Throughout this document, values are a machine-learned model's estimates of what the named functional would produce, not calculations or measurements. Some random noise has been added.

The entry for substitutional Ga on the Si site at the Ca5Ge3/Si(001) interface (remark: an idealized interface) records the ML-estimated r2SCAN dopant segregation energy (best interface site relative to the semiconductor interior, negative if the interface is preferred) as -0.89 eV.
For an extra Mn atom between lattice sites at the boundary between SiGe(001) and a film of Yb (fcc) (remark: an idealized interface), the dopant segregation energy (best interface site relative to the semiconductor interior, negative if the interface is preferred) at the ML-estimated r2SCAN level of theory is about -2.8 eV.
The segregation energy (dopant energy at the best interface site minus that inside the semiconductor) obtained with ML-estimated r2SCAN for an interface between CoSi2 (fluorite type) and Si(111) containing interstitial Mn (remark: an idealized interface) is about -3.2 eV.
For the best-site segregation energy (interface minus semiconductor interior) of Mg on the Si sublattice located at the Si(110)/TiAl boundary (remark: an idealized interface), ML-estimated r2SCAN yields -3.0 eV.
According to ML-estimated r2SCAN, the best-site segregation energy (interface minus semiconductor interior) for an interstitial Au atom at the interface of Si(111) with an overlayer of CoSi2 (remark: an idealized interface) equals about -1.0 eV.
The predicted energy of segregation (dopant at the optimal interface site minus dopant in the semiconductor) for the B_i defect at the junction of Ca5Ge3 and Si(001) (remark: an idealized interface), using ML-estimated r2SCAN, is about -2.8 eV.
Applied to Mg on the Si sublattice at the plane of contact between Sr and Si(111) (remark: an idealized interface), ML-estimated r2SCAN gives the dopant segregation energy (positive if the dopant prefers the semiconductor interior to every interface site) as about -3.95 eV.
In this work, the bulk-to-interface transfer energy (dopant energy at the best interface site minus that in the semiconductor) for interstitial Cu at the boundary between Ge(110) and a film of Zr5Ge3 (remark: an idealized interface) at the ML-estimated r2SCAN level is -1.7 eV.
System: Be on a host lattice site at the interface of PdSi on SiGe(110) (remark: an idealized interface); functional: ML-estimated r2SCAN; dopant segregation energy (positive if the dopant prefers the semiconductor interior to every interface site): -1.3 eV.
The ML-estimated r2SCAN bulk-to-interface transfer energy (dopant energy at the best interface site minus that in the semiconductor) for the Ta_i defect at the plane of contact between HfC and Ge(111) (remark: an idealized interface) is -3.3 eV.
